Formula	Symmetry	System	Method	Remark	Result
KRbCa2Bi2	Pnma	-	ML-r2SCAN	-	G 10.3 GPa
sodium perrhenate	Cc	neutral O vacancy (V(O)), O-rich regime	ML-r²SCAN+U	-	defect formation enthalpy ΔHf 3.63 eV
Cs₂VPoSe₂	C2/m	-	ML-r²SCAN+rVV10	-	effective mass of electrons 3.0 m0
Mo–4H-SiC (0001) interface	-	-	ML-r2SCAN	-	specific interface energy γi 1.86 J/m2
Al₃Tl in contact with a-HfSiO₄	-	-	ML-r2SCAN	a learned potential made the glass	unrelaxed work of adhesion 0.77 J/m2
Al–B–C glass (62 at.% Al, 34 at.% B and 4 at.% C, ρ = 2.565 g/cm³)	-	-	ML-r²SCAN+rVV10	a learned potential made the glass	ΔEf 0.21 eV per atom
NiB on 6H-SiC(000-1)	-	-	ML-r²SCAN with HSE06 band edges	this method failed a lab check	Schottky barrier Φn 1.02 eV
BaRu2Ni2	I4/mmm	(105) surface	ML-r2SCAN	-	work function 2.71 eV
Ti–Mg–Nb glass (44 at.% Ti, 33 at.% Mg and 23 at.% Nb)	-	-	ML-r2SCAN	a learned potential made the glass	ΔEf 0.21 eV per atom
amorphous Ge–Te–Se (9 at.% Ge, 24 at.% Te and 67 at.% Se)	-	-	ML-r²SCAN+rVV10	a learned potential made the glass	mass density ρm 4.66 g/cm3
Rb₃Ca₂Cl₇	I4/mmm	-	ML-HSE06	-	predicted band-gap energy 6.44 eV
Ca3Fe2O6	I4/mmm	(001) surface, from the bulk band edges	ML-HSE06	-	VBM depth below vacuum 5.26 eV
CoNi12Ge3	Fmmm	(133) surface	ML-r2SCAN	-	work function 4.85 eV
Ca2Nb5In7Si	P4/mmm	-	ML-r2SCAN	-	G 48.2 GPa
barium pyrosulfate(11̄0)	P1̄	from the bulk band edges	ML-r2SCAN	-	VBM depth below vacuum 8.30 eV
KScCr₂O₈(101̄0)	P3̄m1	-	ML-r2SCAN	-	γ_surf 0.50 J/m2
interface of YInO₃ with Ca₀.₅Pb₀.₅ZrO₃, (001) orientation, at the in-plane lattice constant of BaTiO₃	-	-	an ML model of a dielectric-dependent hybrid with spin–orbit coupling	this method failed a lab check	barrier height for electrons going from YInO₃ to Ca₀.₅Pb₀.₅ZrO₃ 0.33 eV
interface of KNbO₃ with SrHf₀.₅Ti₀.₅O₃, (001) orientation, at the in-plane lattice constant of Sr₀.₅Pb₀.₅Hf₀.₅Sn₀.₅O₃	-	-	an ML model of a dielectric-dependent hybrid with spin–orbit coupling	this method failed a lab check	barrier height for holes going from KNbO₃ to SrHf₀.₅Ti₀.₅O₃ 0.39 eV
tetragonal ScVO₄ (101)/orthorhombic MoO₃ (100) interface	-	-	ML-r²SCAN+rVV10 with HSE06 band edges	-	barrier height for holes going from ScVO₄ to MoO₃ 2.18 eV
VAu₂–H-terminated diamond (100) interface	-	-	ML-r2SCAN	-	specific interface energy γi 1.12 J/m2
Au (110)–Bi₂Se₃ monolayer interface	-	-	ML-r²SCAN+rVV10 with HSE06 band edges	this method failed a lab check	Schottky barrier Φn -0.77 eV
Rb₂CaP₂S₇	C2/m	-	ML-r²SCAN+rVV10	-	effective hole mass 2.08 m0
ScInS₃	Cmc2₁	-	ML-r2SCAN	-	r2SCAN electronic dielectric constant 6.23
MgScVS₄	Imma	-	ML-r2SCAN	-	bulk modulus B 78 GPa
Li₃AlGa₂S₆	R3	-	ML-HSE06	-	predicted band-gap energy 4.06 eV
Hg0.5Zn0.5S0.375Se0.625/In0.5625Al0.4375P on MgS0.8125Te0.1875(110)	-	-	ML-HSE06 with spin–orbit coupling	this method failed a lab check	barrier height for holes going from Hg₀.₅Zn₀.₅S₀.₃₇₅Se₀.₆₂₅ to In₀.₅₆₂₅Al₀.₄₃₇₅P -0.03 eV
Zr (0001)/Al-ended LiAlO₂ (101)	-	-	ML-r²SCAN+rVV10 with HSE06 band edges	-	Schottky barrier Φn 2.36 eV
LiBaCu₂Sb₂	P3̄m1	-	ML-r2SCAN	-	resistivity ρ at 300 K 27.6 μΩ-cm
CdZnSSe	P3m1	-	ML-r²SCAN+rVV10	-	effective mass of electrons 0.145 m0
film of tetragonal CuAl₂ (110) on tetragonal AgGaS₂ (101)	-	-	ML-r²SCAN+rVV10	this method failed a lab check	interfacial work of separation 1.31 J/m2
U₄Nb₄CuSn₃(100)	P1	-	ML-RPBE	-	RPBE ΔE_ads(*H) -0.71 eV
Ir3Si7	Amm2	-	ML-HSE06	-	predicted band-gap energy 0.00 eV